Crystal  Symmetry  Theory  Electron mass (along c) [m_e]
CrHfGe2Sb2O12  P-1  ML-r²SCAN  0.49
EuYbH2I2  P4mm  ML-r²SCAN  0.76
SbSCN  Pnnm  ML-r²SCAN  0.83
HgCuLiCl4  I-4  ML-r2SCAN+U+rVV10  0.50
zinc selenogallate  P212121  ML-r2SCAN+rVV10  0.198
Cs3AgMn2Cl8  P-3m1  ML-r2SCAN+rVV10  0.57
Zn3SrF20  Pbam  ML-r²SCAN  5.3
Fr4BaP6O18  P31c  ML-r²SCAN  0.51
AgAsTeO6  P312  ML-r²SCAN  0.43
FeGeS2  P21/c  ML-r2SCAN+rVV10  1.76
CaPbWO6  I4/mmm  ML-r²SCAN  1.67
Y2BaSe4  Pnma  ML-r2SCAN+rVV10  0.64
Co2Tl2KF7  C2  ML-r2SCAN+U  1.09
PbMn2BaF12  R-3  ML-r2SCAN+U  5.3
Li3AsSe3  Cmcm  ML-r²SCAN  0.78
Rb2LiTiF6  Immm  ML-r2SCAN+U  25.2
Ga2CaSiO6  C2/c  ML-r²SCAN  0.40
In3AgK2F12  R-3m  ML-r²SCAN  0.61
LiTl2AsCl6  R-3  ML-r2SCAN+rVV10  0.76
AgTaO7Se2  Cmcm  ML-r2SCAN+rVV10  0.81
Ti3Br7Cl  Cm  ML-r2SCAN+U+rVV10  9.6
Pb4GeS5  I4  ML-r²SCAN  0.284
NiAg8H16Pt3  P2221  ML-r²SCAN  0.57
MgGe2MnTe4  Pmm2  ML-r2SCAN+rVV10  0.69